# A fitted model's guesses for known or invented materials (not calculations)

With ML-HSE06+SOC, we obtain for Cd0.4375Mg0.5625S/InP on ZnTe(110) (remark: this method failed a lab check) an electron barrier from the first layer into the second of -0.41 eV.
With ML-HSE06+SOC, we obtain for a Zn₀.₄₃₇₅Cd₀.₅₆₂₅Se/InAs₀.₀₆₂₅P₀.₉₃₇₅ heterostructure (substrate: GaAs(001)) (remark: this method failed a lab check) an electron barrier from the first layer into the second of 0.14 eV.
Calculations on an In₀.₆₈₇₅Al₀.₂₅Ga₀.₀₆₂₅As/Al₀.₇₅Ga₀.₂₅As₀.₃₇₅Sb₀.₆₂₅ heterostructure (substrate: GaSb(001)) with ML-HSE06+SOC (remark: this method failed a lab check) yield an electron barrier from the first layer into the second of 0.89 eV.
With ML-HSE06+SOC, we obtain for a Si₀.₉₃₇₅Ge₀.₀₆₂₅/Si₀.₉₃₇₅Sn₀.₀₆₂₅ heterostructure (substrate: Ge(001)) (remark: this method failed a lab check) an electron barrier from the first layer into the second of 0.09 eV.